Within ML-r2SCAN+rVV10, monoclinic RaHgO₄Br [C2/m] is found to have an E_coh of 3.28 eV/atom.
Within ML-r2SCAN+rVV10, monoclinic KTaOBr₄ [C2] is found to have an E_coh of 4.32 eV/atom.
Within ML-DFT (r2SCAN), Ti4Co2Pt3 [C2/m] is found to have an E_coh of 5.72 eV/atom.
trigonal MgW₃Ir₉ [P-3m1] was studied in ML-DFT (r2SCAN), where its E_coh equals 7.23 eV/atom.
CoNiRh4 [C2/m] was studied in ML-DFT (r2SCAN), where its E_coh equals 5.16 eV/atom.
cubic Sc₉BiAsSe₇ [F-43m] was studied in ML-DFT (r2SCAN), where its E_coh equals 4.93 eV/atom.
Pu2ZrMn3Ag4 [I4/mmm] was studied in ML-DFT (r2SCAN), where its E_coh equals 3.46 eV/atom.
Within ML-DFT (r2SCAN), tetragonal SrCa₂PN [P4/mmm] is found to have an E_coh of 3.98 eV/atom.
CrPd5Co2 [Pbam] was studied in ML-DFT (r2SCAN), where its E_coh equals 4.20 eV/atom.
rhombohedral Ca₇NbAl₁₁Zn₁₈Pd₄ [R3] was studied in ML-DFT (r2SCAN), where its E_coh equals 2.89 eV/atom.
monoclinic Sc₆AgTe₃S₂ [C2/m] was studied in ML-DFT (r2SCAN), where its E_coh equals 4.71 eV/atom.
Within ML-DFT (r2SCAN), Mg3PN [P63/mmc] is found to have an E_coh of 3.49 eV/atom.
Within ML-r2SCAN+rVV10, hexagonal CsHf₁₂Ga₃C₆Bi₆ [P-62m] is found to have an E_coh of 6.15 eV/atom.
Within ML-r2SCAN+rVV10, monoclinic C₄H₄FN₃O [P2₁/c] is found to have an E_coh of 4.88 eV/atom.
orthorhombic Ba₈Se₇S [Cccm] was studied in ML-DFT (r2SCAN), where its E_coh equals 4.68 eV/atom.
Within ML-DFT (r2SCAN), Ru7Sn [Fm-3m] is found to have an E_coh of 5.81 eV/atom.
Within ML-DFT (r2SCAN), monoclinic Ni₃PdZn₄ [Pm] is found to have an E_coh of 3.26 eV/atom.
monoclinic HfZrO [P2₁/c] was studied in ML-DFT (r2SCAN), where its E_coh equals 6.97 eV/atom.
trigonal Be₄ScC₂N [P3m1] was studied in ML-r2SCAN+rVV10, where its E_coh equals 5.75 eV/atom.
Within ML-DFT (r2SCAN), Y3Mg10Zr8Al6Zn5 [I4/mmm] is found to have an E_coh of 3.52 eV/atom.
V6Mo5Ni [Immm] was studied in ML-DFT (r2SCAN), where its E_coh equals 5.21 eV/atom.
tetragonal PoMg₈Ag₄ [I4/mmm] was studied in ML-DFT (r2SCAN), where its E_coh equals 2.22 eV/atom.
Within ML-DFT (r2SCAN), orthorhombic SrCaFe₃Si₃ [Fmmm] is found to have an E_coh of 4.28 eV/atom.
orthorhombic LaYAu₂ [Amm2] was studied in ML-DFT (r2SCAN), where its E_coh equals 4.67 eV/atom.